Machine-learning estimates, not calculations

[ML-r2SCAN] GaAs, interstitial vanadium diffusion, q = +3: migration barrier = 1.31 eV
[ML-HSE06] HfO2 (space group P21/c), Se_O + V_O complex in the -2 charge state, monoclinic: migration barrier = 3.58 eV
[ML-predicted r2SCAN] SrTiO3, +1 state of Al in interstitial configuration, tetragonal: migration barrier = 1.17 eV
[ML-predicted r2SCAN] tin monoxide (SnO) (space group P4/nmm), vanadium interstitial migration, tetragonal, doubly positive: migration barrier = 0.9 eV
[surrogate r2SCAN] CdTe (space group F-43m), S_Te–V_Te pair, q = 0, zinc-blende: kinetic barrier to long-range diffusion = 1.82 eV
[estimated r2SCAN] AlN (space group P63mc), B migration by the interstitial mechanism, wurtzite, charge +1: migration barrier = 1.24 eV
[ML-predicted r2SCAN] rhombohedral YOF, Y-site Zr with an adjacent Y vacancy with charge -2: migration enthalpy = 3.14 eV
[ML-predicted r2SCAN] GaP, +2 state of interstitial Ag, zinc-blende: rate-limiting migration barrier = 0.54 eV
[estimated r2SCAN] AlAs (space group F-43m), interstitial Co diffusion, zinc-blende, charge -1: energy barrier for diffusion (excluding formation) = 0.65 eV
[ML-estimated HSE06] ZnO, interstitial C atom carrying total charge 0, wurtzite: long-range migration barrier = 1.64 eV
[ML-predicted HSE06] TiO2 (space group I41/amd), -6 state of substitutional Zn on the Ti sublattice diffusing with a Ti vacancy, anatase: hopping barrier for long-range diffusion = 2.09 eV
[surrogate HSE06] Y2O3, interstitial Sc atom, q = +1, bixbyite: energy barrier for diffusion (excluding formation) = 1.6 eV
[ML-predicted r2SCAN] monoclinic ZrO2, Al atom at an interstitial site [+1]: diffusion barrier = 2.46 eV
[ML-predicted r2SCAN] HfSiO4 (space group I41/amd), 0 state of Cu on interstitial sites, zircon-type: migration barrier = 0.2 eV
[ML-estimated r2SCAN] LiTaO3 (space group R3c), silicon migration by the interstitial mechanism, rhombohedral, charge 0: energy barrier for diffusion (excluding formation) = 0.93 eV
[ML-predicted r2SCAN] SiC (space group P63mc), N_Si–V_Si complex in charge state -1, 4H: migration barrier = 6.26 eV